# Surrogate-model predictions

Crystal; Theory; Valence offset (film less substrate) [eV]
KF(100) on FeP₂(101); ML-r2SCAN+rVV10 with HSE06 band edges; -3.45